## Sr8Zr7RuO24 (No. 2)
ML-r²SCAN results
remark: without LO-TO splitting
ω_max(Γ): 801 cm^-1